RbNaNb3Se12Br5 (space group P21) was studied in ML-r2SCAN+rVV10, where its predicted VBM–CBM gap equals 1.4 eV.
Within ML-HSE06+SOC, the InxAl1−xP (x = 0.25)/InAs heterojunction (substrate: GaAs(001)) (remark: this method failed a lab check) is found to have a VBO (first layer relative to the second layer) of -1.1 eV.
a-In21.4Sn12.2Ti3.3O63.1 was studied in ML-r2SCAN+rVV10 (remark: a learned potential made the glass), where its formation energy E_f equals -1.9 eV/atom.
fcc Co (100) on trigonal Hf2N2S (0001) was studied in ML-r2SCAN+rVV10 (remark: this method failed a lab check), where its work of separation per unit area equals 2.2 J/m².
Within ML-r²SCAN, a ScZn contact to β-Ga2O3 (001) is found to have an interfacial energy γ of -3.8 J/m².
Within ML-r²SCAN, the (120) surface of K3GaPb4 intermetallic (space group Pmmn) is found to have a surface energy of 0.3 J/m².
amorphous arsenic-phosphorus-selenium (5 at.% As, 14 at.% P and 81 at.% Se) was studied in ML-r²SCAN (remark: a learned potential made the glass), where its static dielectric constant ε0 equals 10.
Ni2PtCu3 (space group R-3m) was studied in ML-r²SCAN, where its incompressibility equals 196 GPa.